Surrogate-model predictions for real and hypothetical materials (not simulated directly).

With ML-DFT-r2SCAN, we obtain for Ga4Ru2O9 (#165) a shear modulus μ of 89 GPa.